Learned estimates of DFT results for real and hypothetical materials:

At the ML-r2SCAN level, the (110) tetragonal Ga1 Ni6 V1 surface [P4/mmm, tetragonal] shows a work function of 4.45 eV.

According to ML-r2SCAN, the (101̄2) trigonal As2 Cd2 La1 surface [P3̄m1, trigonal] has a work function of 3.74 eV.

According to ML-PBEsol, the (110) surface of Dy5PdCa4 [P4/mmm] has a work function of 3.01 eV.

According to ML-r2SCAN, the (112̄0) hexagonal C2 Ga1 Tc1 surface [P6₃/mmc, hexagonal] has a work function of 4.48 eV.

At the ML-r2SCAN level, the (011̄2) rhombohedral Cu3 Mg2 Pd1 surface [R3̄m, rhombohedral] shows a work function of 3.95 eV.

At the ML-r2SCAN level, the (100) tetragonal Lu5 N5 W2 surface [I4/mmm, tetragonal] shows a work function of 2.96 eV.

At the ML-r2SCAN+rVV10 level, the (01-12) surface of Bi4GeS4 [P-3m1] shows a work function of 4.25 eV.

At the ML-r2SCAN level, the (112̄2) hexagonal Mn2 Mo1 P4 W1 surface [P6̄m2, hexagonal] shows a work function of 4.60 eV.